{"compound": "rubidium copper uranium sulfide (RbCuUS3)", "space_group": "Cmcm", "method": "ML-r2SCAN meta-GGA", "Debye-averaged speed of sound [km/s]": 2.24}